Estimates for ideal, clean interfaces

compound  functional  remark  work of separation [J m-2]
Cmmm BiTi8O7(010) on Fddd TiSi2(111)  ML-r²SCAN+rVV10  -  1.4
NiB (110)/Nb<sub>2</sub>C (100)  ML-r²SCAN+rVV10  -  4.4
ThNi<sub>2</sub> (10-10)/La<sub>3</sub>TaO<sub>7</sub> (100)  ML-r²SCAN+rVV10  this method failed a lab check: work of separation  1.5
Fm-3m CoSi2(111) on I4/mcm Ta2Si(112)  ML-r²SCAN+rVV10  -  3.8
MgPd (100)/Ag<sub>2</sub>O (110)  ML-r²SCAN+rVV10  this method failed a lab check: work of separation  3.9
LaPd<sub>3</sub> (111)/YZn (111)  ML-r²SCAN+rVV10  -  2.5
TiH<sub>2</sub> (101)/Tc (10-11)  ML-r²SCAN+rVV10  -  4
VB (010)/cubic ZrO<sub>2</sub> (111)  ML-r²SCAN+rVV10  this method failed a lab check: work of separation  2.6